Surrogate-model predictions

rhombohedral B₁₃C₂(0001) on cubic PrHg(111); surrogate r²SCAN+rVV10; work of separation W_sep 3.84 J m-2
orthorhombic ZrSi₂(021) on orthorhombic Ir₂Si(100); surrogate r²SCAN+rVV10; work of separation W_sep 4.54 J m-2
cubic PrHg(111) on hexagonal NbN(101̄0); surrogate r²SCAN+rVV10; work of separation W_sep 2.15 J m-2
hexagonal YSi₂(112̄0) on hexagonal Ho(101̄0); surrogate r²SCAN+rVV10; work of separation W_sep 2.6 J m-2
orthorhombic TiSi(110) on orthorhombic YGe(001); surrogate r²SCAN+rVV10; work of separation W_sep 1.86 J m-2
tetragonal Ta₂Si(112) on cubic YZn(110); surrogate r²SCAN+rVV10; work of separation W_sep 3.24 J m-2
rhombohedral Sb(0001) on hexagonal InGaO₃(0001); surrogate r²SCAN+rVV10 (remark: this method failed a lab check: work of separation); work of separation W_sep 0.35 J m-2
cubic CoAl(110) on hexagonal Tl(101̄0); surrogate r²SCAN+rVV10; work of separation W_sep 1.63 J m-2